Learned estimates of DFT results (not simulated directly).

ML-r2SCAN on a learned potential's paths predicts that Ag vacancy migration in Ag2B2SeS3 (C2) (ion charge: 1, path: the easiest) has a migration energy of 0.26 eV.
ML-r2SCAN on a learned potential's paths gives O vacancy migration in Ti6N3O2 (C2/m) (path: the easiest) a migration energy of 2.70 eV.
ML-HSE06 on a learned potential's paths gives Cu vacancy migration in Dy2CuGe4S12 (R3m) (ion charge: 2, path: the easiest) a migration energy of 1.22 eV.
ML-r2SCAN on a learned potential's paths gives Y migration by the vacancy mechanism in BaY3 (P63/mmc) (path: the easiest) a migration energy of 0.72 eV.
ML-HSE06 on a learned potential's paths gives Ba vacancy migration in BaSO4 (I41/a) (ion charge: 2, path: the easiest) a migration energy of 1.88 eV.
ML-r2SCAN+U on a learned potential's paths gives Sr vacancy migration in barium strontium iron oxide (BaSr2Fe2O6) (I4/mmm) (ion charge: 2, path: the easiest) a migration energy of 1.71 eV.
ML-r2SCAN on a learned potential's paths predicts that Rh vacancy migration in intermetallic Rh3Sn (P63/mmc) (path: the easiest) has a migration energy of 1.47 eV.
ML-r2SCAN+rVV10 on a learned potential's paths predicts that O migration by the vacancy mechanism in Na2UGeO6 (P21/m) (charge: -2, path: the easiest) has a migration energy of 0.62 eV.
ML-r2SCAN on a learned potential's paths predicts that N_i migration in sodium hafnium nitride (Na2Hf3N4) (R-3m) (path: the easiest) has a migration energy of 1.28 eV.
ML-r2SCAN on a learned potential's paths predicts that Sr_i migration in strontium copper phosphide (SrCu2P2) (I4/mmm) (path: the easiest) has a migration energy of 0.65 eV.
ML-r2SCAN on a learned potential's paths gives O vacancy migration in Al3C3O (Fd-3m) (path: the easiest) a migration energy of 2.72 eV.
ML-r2SCAN on a learned potential's paths predicts that Sb vacancy migration in zirconium antimonide (ZrSb2) (Fddd) (path: the easiest) has a migration energy of 0.55 eV.